These calculated values have been blurred a little, so none is exact

According to approximate HSE, the (N_{O}–v_{O}) defect complex in monoclinic zirconia has an association energy for neutral pair from neutral constituents (positive means attraction) of 3.26 eV.